Approximate values from a learned model for known or invented materials (not calculations)

crystal  symmetry  system  method  heat of solution ΔH<sub>sol</sub> from the pure element [eV]
Ti  P63/mmc  dilute Mo solute  ML-DFT-r2SCAN  0.59
Ru  #194  dilute Ba solute  ML-DFT-r2SCAN  6.11